# Estimates from a network trained on simulations for real and hypothetical materials (not calculations)

ScTl [Cmcm], Tl vacancy hopping, path: the easiest / ML-r²SCAN on a learned potential's paths / migration barrier 0.5 eV